Estimates, from a fitted model

Columns: ML-estimated highest phonon frequency ω_max [cm⁻¹]; ML-estimated Debye temperature [K]
Bi3O4 (space group No. 14), 550 228
CrLiSe2, 310 286
Cr2GeO4, 720 496
Dy3Sb5Sc2, 190 252
Ba3CFeGe3N8, 1300 356
Fe2.7156Al0.0554Mn0.203O4, 670 538
HoMgO3, 650 505
Ca2Ge3O9Pb, 850 374
CdN2Na4 (space group No. 166), 530 342
C4H4O7Li6, 2800 424
Ga0.21Fe1.79O3, 690 572
NNaO5PbTi2, 950 381
CuGaP2S6, 580 244
Br5FeRb2, 240 134
Br7Sb, 270 113
FeH3K, 1600 334